Output of a DFT surrogate for materials that may not exist

[ML-r²SCAN] tetragonal Hf2Mg2CaO7 in I4/mmm, #139: transverse sound speed = 3.81 km/s
[ML-r²SCAN+rVV10 shifted to the HSE06 gap] Pd(IrF6)2 in P-1: birefringence at 589 nm = 0.51
[ML-r²SCAN+rVV10 with HSE06 band edges] film of TiAlN2(001) [rock salt (100)] on SrZnO2(001) (remark: this method failed a lab check): hole barrier = 3.74 eV
[ML-r²SCAN] tetragonal Fe7Hf4SrGe8 in I4/mmm, #139: sunlight absorbed by an opaque piece = 47.8 %